Approximate values from a learned model (not calculations):

ML-r2SCAN+rVV10 gives glassy As₀.₅₃Se₀.₂₅Ge₀.₂₂ (remark: a learned potential made the glass) an elastic modulus of 29.1 GPa.

ML-r2SCAN meta-GGA gives the (401) surface of orthorhombic TmNiSn₂ (space group Cmcm) a surface energy σ of 0.83 J/m2.

ML-r2SCAN meta-GGA predicts that triclinic Sr₆Cr₃In₂PdO₂₀ (space group P1) has an electron band mass of 9.4 m_e.

ML-r2SCAN meta-GGA gives the (213) surface of tetragonal LaRhSb₃ (space group I4mm) a surface energy σ of 0.71 J/m2.

ML-HSE06 + SOC predicts that the In₀.₀₆₂₅Al₀.₅₆₂₅Ga₀.₃₇₅As/In₀.₃₁₂₅Al₀.₆₈₇₅As heterojunction on a (001) GaAs substrate (remark: this method failed a lab check) has a VBO (first layer relative to the second layer) of -0.03 eV.

ML-r2SCAN meta-GGA gives the (110) surface of CuLa7 (space group Fm-3m) a r2SCAN-calculated adsorption energy E_ads for SH of -2.64 eV.

ML-DFT (PBEsol) gives orthorhombic Cr₃Ir₅ (space group Cmmm) a heat of formation of -0.18 eV/atom.

ML-r2SCAN meta-GGA predicts that glassy B₀.₅₆Mg₀.₂₇Zn₀.₁₇O₁.₂₈ (remark: a learned potential made the glass) has an εs of 6.90.

ML-r2SCAN+rVV10 with HSE06 band edges gives P-3m1 MgBr2(0001) on Cmcm Sr2Ta2O7(010) a VBO (film relative to the substrate) of -0.55 eV.

ML-HSE06 + SOC gives the AlAs₀.₉₃₇₅P₀.₀₆₂₅/In₀.₂₅Al₀.₇₅As₀.₃₁₂₅P₀.₆₈₇₅ heterojunction on a (110) In₀.₆₈₇₅Al₀.₃₁₂₅P substrate (remark: this method failed a lab check) a VBO (first layer relative to the second layer) of 0.10 eV.

ML-r2SCAN with HSE06's shift predicts that glassy La₀.₈₂Ta₀.₁₈Ox (remark: a learned potential made the glass; this method failed a lab check) has a predicted Tauc gap of 5.02 eV.

ML-r2SCAN meta-GGA gives a-Al₂O₃ with a Pd₃Cu metal gate, with 7 O/nm² at the interface (remark: a learned potential made the glass) an unrelaxed work of separation of 1.77 J/m2.